Estimates, from a fitted model

Each compound, then its ML-estimated dielectric constant
LaTaS4 (C2/c): 23.8
Ba2Ge2O7Sr: 10.8
Ag2Ba3MgPb2S9: 22.2
Ba2ErGd6O15Sb: 19.1
Ca5NbO15Sb3: 20.4
LuCu2Pd2F15: 5.2
NiH1.34F0.66: 8.6
Y2Co0.02Mn0.98CuO6: 16.8
Ca1.98Ba0.02SiS4: 8.8
Pd0.95Zn0.05Br: 10.0
LiHTeO4: 9.3
Ca2Ge2NiO7: 13.1
Fe2O7Si2: 10.0
BaK2P2O7: 8.2
TbTiNbO6: 28.3
S6TaTiY: 45.5